Surrogate-model predictions

When Fd-3m YPt2(111) on Fm-3m Cs2GeF6(111) is calculated with ML-r2SCAN+rVV10 (remark: this method failed a lab check: work of separation), the work of interfacial separation is 0.5 J/m2.